Machine-learning estimates, not calculations

{"formula": "strontium(10-11) (P6₃/mmc)/lithium(111) (Im-3m) interface", "xc": "ML-predicted r²SCAN+rVV10", "separation work [J m⁻²]": 0.8}
{"formula": "Fm-3m La(110) on Cmcm FeAl6(100)", "xc": "ML-predicted r²SCAN+rVV10", "separation work [J m⁻²]": 2.61}
{"formula": "barium hexafluorotitanate (01-12) (R-3m)/zirconia(110) (Pca2₁) interface", "xc": "ML-predicted r²SCAN+rVV10", "separation work [J m⁻²]": 1.5}
{"formula": "Os(0001) on LaScO3(010) (orthorhombic perovskite structure)", "xc": "ML-predicted r²SCAN+rVV10", "remark": "this method failed a lab check: a work of adhesion's change between two substrates", "ideal work of separation (W_sep) [J m⁻²]": 1.47}